- Ta3Sb/SiGe(110) interface: ML-r²SCAN with HSE06 band edges (remark: this method failed a lab check) electron injection barrier 0.61 eV
- CuKSe4 [#19], (001) surface plane: ML-r2SCAN meta-GGA surface energy σ 0.16 J/m²
- SiGe (31.25% Ge)/SiSn (12.5% Sn) heterojunction, pseudomorphic on Si(001): ML-HSE06 + SOC (remark: this method failed a lab check) CBO (Si0.875Sn0.125 − Si0.6875Ge0.3125) -0.14 eV
- F6PbPt [#166]: ML-r2SCAN meta-GGA (remark: without LO-TO splitting) top zone-centre optical mode 608 1/cm
- a-Zr0.13Te0.71Se0.16: ML-r²SCAN with HSE06's shift (remark: a learned potential made the glass; this method failed a lab check) predicted E_Tauc 0.72 eV
- cubic Li3Sb(100) on top of rhombohedral CaGa2As2(10-14): ML-r²SCAN+rVV10 with HSE06 band edges VBO (Li3Sb − CaGa2As2) -0.62 eV
- Br2Cl2Cs6S [#12]: ML-r²SCAN+rVV10 ΔEf -1.88 eV per atom
- GeHgNa2S2Se2 [#5]: ML-r2SCAN meta-GGA predicted bandgap energy 1.82 eV
- SrSnO3/Ba0.5Pb0.5HfO3 on Ba0.5Sr0.5TiO3(001): an ML model of a dielectric-dependent hybrid + SOC (remark: this method failed a lab check) CBO (Ba0.5Pb0.5HfO3 − SrSnO3) 0.58 eV
- cubic AgCl(110) on top of perovskite YScO3(100): ML-r²SCAN+rVV10 with HSE06 band edges VBO (AgCl − YScO3) 0.43 eV
- Sc3Al3CrIr9W2 [C2/m]: ML-r2SCAN meta-GGA compression modulus 240 GPa
- Fe3Ni6Pt7S22 [#99]: ML-PBEsol + SOC room-temperature resistivity 72 uOhm cm